Machine-learning estimates for possibly hypothetical materials.

According to ML-r²SCAN, a Vac_Ir (q = 0) center in Ir3Sb7 [Im-3m, No. 229] (Ir-rich) has an E_f of 2.75 eV.
At the ML-r²SCAN level, a neutral Mn vacancy in Mn2HgGeS4 [I-42m] (Mn-rich) shows an E_f of 1.95 eV.
At the ML-r²SCAN level, a Vac_N (q = 0) center in Pr2N [R-3m, No. 166] (N-rich) shows an E_f of 3.70 eV.
At the ML-r²SCAN level, a Vac_N (q = 0) center in Cr2SnN [P63/mmc, No. 194] (N-rich) shows an E_f of 2.34 eV.
At the ML-r²SCAN level, a Vac_Se (q = 0) center in ordered NiSe0.875S0.125 [F-43m, No. 216] (Se-rich) shows an E_f of 2.41 eV.
At the ML-r²SCAN level, a Vac_Si (q = 0) center in CuAl2Si2S7F2 [Pnma, No. 62] (Si-rich) shows an E_f of 5.15 eV.
According to ML-r2SCAN+U, a neutral O vacancy in Ba2CrSi2O8 [P4bm] (O-rich) has an E_f of 3.36 eV.
At the ML-r²SCAN level, a Vac_Y (q = 0) center in Y2AuGa3 [Cmc21, No. 36] (Y-rich) shows an E_f of 3.06 eV.
According to ML-r²SCAN, a neutral S vacancy in NaBa3SrGeS4 [I-4] (S-rich) has an E_f of 4.87 eV.
According to ML-r²SCAN, a Vac_Ag (q = 0) center in Ag2PbS3 [Cmc21, No. 36] (Ag-rich) has an E_f of 0.83 eV.
At the ML-r2SCAN+rVV10 level, a Vac_O (q = 0) center in PbSrMgTiO6 [Pc, No. 7] (O-rich) shows an E_f of 2.37 eV.
At the ML-r2SCAN+U level, a Vac_Mg (q = 0) center in MgWNi2O6 [P4/mmm, No. 123] (Mg-rich) shows an E_f of 7.02 eV.